# Surrogate-model predictions for known or invented materials

We ran ML-HSE06 hybrid DFT on BaSrHfGeO6 (F-43m) and found that its predicted band gap is 6.02 eV.

When SrO3 (Aea2) is calculated with ML-HSE06 hybrid DFT, the predicted band gap is 4.54 eV.

When orthorhombic KNaSi2Hg3O11 (Pnma) is calculated with ML-GW (G0W0 from r2SCAN), the predicted band gap is 3.53 eV.

We ran ML-GW (G0W0 from r2SCAN) on BaTi7Ge7O34 (C222) and found that its predicted band gap is 4.43 eV.

When orthorhombic BiSbSeS2 (Pnma) is calculated with ML-HSEsol, the predicted band gap is 1.47 eV.

When CsK2PdF5 (P4/mbm) is calculated with ML-HSE06 hybrid DFT, the predicted band gap is 4.68 eV.

We ran ML-HSE06 with spin-orbit coupling on rhombohedral SrThAs2 (R-3m) and found that its predicted band gap is 0.63 eV.

We ran ML-HSE06 hybrid DFT on tetragonal Li5SbTe (P4/mmm) and found that its predicted band gap is 1.38 eV.

When fangite (Tl3AsS4) is calculated with ML-HSE06 hybrid DFT, the predicted band gap is 2.20 eV.

When monoclinic ZrBeSi15 (P2/m) is calculated with ML-HSE06 hybrid DFT, the predicted band gap is 0.30 eV.

When orthorhombic B3H9C3N7O3 (Pbcm) is calculated with ML-HSE06 hybrid DFT, the predicted band gap is 4.30 eV.

We ran ML-HSE06 hybrid DFT on orthorhombic YCr2As3 (Cmcm) and found that its predicted band gap is 0.00 eV.

When orthorhombic Rb3TaN2F14 (Cmce) is calculated with ML-HSE06 hybrid DFT, the predicted band gap is 5.92 eV.

When orthorhombic CrB2 (Fddd) is calculated with ML-HSE06 hybrid DFT, the predicted band gap is 0.00 eV.

When SbBrCl (P41212) is calculated with ML-HSE06 hybrid DFT, the predicted band gap is 1.94 eV.

We ran ML-G0W0 with spin-orbit coupling on orthorhombic Ra2Lu2O5 (Ima2) and found that its predicted band gap is 4.08 eV.

When P20H20CdN2O8 (P-1) is calculated with ML-HSE06 hybrid DFT, the predicted band gap is 3.51 eV.

We ran ML-G0W0 with spin-orbit coupling on tetragonal ordered CoGa2Se2.4S1.6 (I-42m) and found that its predicted band gap is 1.96 eV.

We ran ML-HSE06 hybrid DFT on monoclinic K2Rb4Sc2MnF14 (C2/m) and found that its predicted band gap is 5.28 eV.

When BaH10PtC4NCl6 (P1) is calculated with ML-HSE06 hybrid DFT, the predicted band gap is 2.54 eV.

We ran ML-HSE06 hybrid DFT on tetragonal BaSrCa2Sb2O (I4mm) and found that its predicted band gap is 1.18 eV.

We ran ML-HSE06 hybrid DFT on monoclinic SrTiGeO5 (P21/c) and found that its predicted band gap is 4.58 eV.

When Na3BiO3 (Cc) is calculated with ML-HSE06 hybrid DFT, the predicted band gap is 3.74 eV.

When Na3Al8AgS14 (P-4m2) is calculated with ML-DD-RSH-CAM with spin-orbit coupling, the predicted band gap is 3.79 eV.